Values estimated by a neural network for possibly hypothetical materials (not simulated directly):

Calculations on Ni3SO6 (R-3, no. 148) with ML-r2SCAN+U yield a VB1–VB2 splitting in the spin channel of the VBM of 0.004 eV.
Calculations on SrCoP2O8 (P-1, no. 2) with ML-r2SCAN+U yield a VB1–VB2 splitting in the spin channel of the VBM of 0.041 eV.
Calculations on LiCr5Se8 (C2/m) with ML-r2SCAN meta-GGA yield a VB1–VB2 splitting in the spin channel of the VBM of 0.070 eV.
With ML-r2SCAN+U, we obtain for CuNb3U2Ra4Sb2O20 (P-1, no. 2) a VB1–VB2 splitting in the spin channel of the VBM of 0.083 eV.